# Estimates from a network trained on simulations

C2/c Y2GeO5(10-1)/R-3m Ba2NF(10-14) interface by ML-r²SCAN+rVV10 with HSE06 band edges → valence band offset of Y2GeO5 with respect to Ba2NF -3.5 eV
I-43d Bi4Ge3O12(100) on I-42m Zr3GeO8(101) by ML-r²SCAN+rVV10 with HSE06 band edges → valence band offset of Bi4Ge3O12 with respect to Zr3GeO8 0.3 eV
P21/m In6S7(001) on Fm-3m Cs2TeBr6(111) by ML-r²SCAN+rVV10 with HSE06 band edges → valence band offset of In6S7 with respect to Cs2TeBr6 1.5 eV
Cmc21 Si2N2O(110)/R-3m Bi2Te2S(0001) interface by ML-r²SCAN+rVV10 with HSE06 band edges → valence band offset of Si2N2O with respect to Bi2Te2S -1.3 eV
Pna21 CdP2(100)/I-42d CuInSe2(110) interface, fit 2 by ML-r²SCAN+rVV10 with HSE06 band edges → valence band offset of CdP2 with respect to CuInSe2 -0.2 eV
F-43m AlP(110) on Fm-3m MgSe(100) by ML-r²SCAN+rVV10 with HSE06 band edges → valence band offset of AlP with respect to MgSe 0.4 eV
Pbam Bi2Al4O9(100)/F-43m InSb(110) interface by ML-r²SCAN+rVV10 with HSE06 band edges → valence band offset of Bi2Al4O9 with respect to InSb -2.2 eV
Fdd2 PtF4(100) on I-42d CuGaSe2(110) by ML-r²SCAN+rVV10 with HSE06 band edges → valence band offset of PtF4 with respect to CuGaSe2 -1.5 eV
Pm-3m Ca3SnO(100)/I4/mmm Na2HgO2(001) interface by ML-r²SCAN+rVV10 with HSE06 band edges → valence band offset of Ca3SnO with respect to Na2HgO2 3.2 eV
P-4m2 AlInP2(100) [zincblende (110)] on P63/mmc MoS2(0001) by ML-r²SCAN+rVV10 with HSE06 band edges → valence band offset of AlInP2 with respect to MoS2 -0.1 eV
F-43m InP(110)/F-43m SiGe(110) interface by ML-r²SCAN+rVV10 with HSE06 band edges → valence band offset of InP with respect to SiGe -0.8 eV
Ia-3 Lu2O3(110)/P42/mnm MgF2(100) interface by ML-r²SCAN+rVV10 with HSE06 band edges → valence band offset of Lu2O3 with respect to MgF2 3.7 eV